Rough figures, taken from calculations and perturbed at random

Q: What does approximate HSE06 give for the C$_{\mathrm{N}}$-Ge$_{\mathrm{Si}}$ associate in beta-Si$_{3}$N$_{4}$ (space group P6$_{3}$/m)?
A: The binding energy (positive if they attract) (C_N(-1) + Ge_Si(0) → C_N–Ge_Si(-1)) is 0.6 eV.

Q: What does approximate HSE06 give for the Cl$_{\mathrm{O}}$-Hf$_{\mathrm{Al}}$ associate in α-Al$_{2}$O$_{3}$ (space group R$\bar{3}$c)?
A: The binding energy (positive if they attract) (Cl_O(+1) + Hf_Al(+1) → Cl_O–Hf_Al(+2)) is -0.67 eV.

Q: What does approximate HSE06 give for the Ca$_{\mathrm{Ga}}$-Ga$_{\mathrm{i}}$ associate in β-Ga$_{2}$O$_{3}$ (space group C2/m)?
A: The binding energy (positive if they attract) (Ca_Ga(-1) + Ga_i(+1) → Ca_Ga–Ga_i(0)) is 0.68 eV.

Task: estimate the approximate HSE06 result for Si on Hf's site next to Zr on Hf's site in monoclinic HfO2 (space group P21/c) (remark: some electrons of Si_Hf–Zr_Hf(-2) may be the host's own; some electrons of Si_Hf(-2) may be the host's own).
Answer: binding energy (positive if they attract) (Si_Hf(-2) + Zr_Hf(0) → Si_Hf–Zr_Hf(-2)) 0.11 eV